{"compound": "Nb6C5 on Ga2AsSb(001)", "method": "ML-r2SCAN", "interfacial energy σ [J/m2]": 1.2}
{"compound": "Au2Pd18Zn3Be", "space_group": "R3m", "method": "ML-r2SCAN", "formation energy per atom [eV per atom]": -0.2}
{"compound": "junction between Y0.5Bi0.5Al0.75Sc0.25O3 and Ba0.5Ca0.5Hf0.25Sn0.75O3, strained to BaTiO3 (001)", "method": "an ML model of a dielectric-dependent hybrid + SOC", "remark": "this method failed a lab check", "conduction band offset ΔEc (positive if lower in the first layer) [eV]": -0.5}
{"compound": "a-W0.71Si0.06H0.23 (mass density 2.378 g cm⁻³)", "method": "ML-r²SCAN+rVV10", "remark": "a learned potential made the glass", "per-atom formation energy [eV per atom]": 0.4}
{"compound": "ScPd2Ga/Si (111) interface", "method": "ML-r²SCAN with HSE06 band edges", "remark": "this method failed a lab check", "Schottky barrier to the conduction band [eV]": 0.4}
{"compound": "1L BiOCl on a Pd (100) electrode", "method": "ML-r²SCAN+rVV10 with HSE06 band edges", "remark": "this method failed a lab check", "Schottky barrier to the conduction band [eV]": 0.0}
{"compound": "Mn5Si3Ge2", "space_group": "P213", "method": "ML-r²SCAN, from the Fermi surface", "⟨ħω_p⟩ [eV]": 1.8}
{"compound": "ZnBiCl4", "space_group": "P21", "method": "ML-rev-vdW-DF2", "predicted VBM–CBM gap [eV]": 2.1}
{"compound": "Zn2SrO3", "space_group": "Cmc21", "method": "ML-r2SCAN", "hole eff. mass [mₑ]": 2.4}
{"compound": "hexagonal SrAg5 (10-10) contact on orthorhombic Si2N2O (100), fit 2", "method": "ML-r²SCAN+rVV10 with HSE06 band edges", "remark": "this method failed a lab check", "Schottky barrier to the conduction band [eV]": 3.5}
{"compound": "Al5Mn5Gd9Ac6S35", "space_group": "P63", "method": "ML-r²SCAN and HSE06", "electronic part of the relative permittivity (εel)": 6.0}
{"compound": "Sn3Co5FeMn9 (11-20) surface", "space_group": "R3", "method": "ML-r2SCAN", "E_vac − EF [eV]": 4.2}